Estimates for ideal, clean interfaces

P4<sub>2</sub>/mnm RuO<sub>2</sub>(100)/R-3m Bi(01-12) was studied in ML-r2SCAN+rVV10, where its work of separation equals 1 J/m².